Surrogate-model predictions for materials that may not exist:

Within ML-r²SCAN shifted to the HSE06 gap+SOC, I4 Ni2 Rb1 Tl1 (space group I222, orthorhombic) is found to have a refractive index at 589 nm (along c) of 2.3.